Estimates for ideal, clean interfaces

## Cmcm TiSi2(001) covered by Cmmm Ta5B6(010)
surrogate r2SCAN+rVV10 results
ideal work of separation: 4.09 J/m^2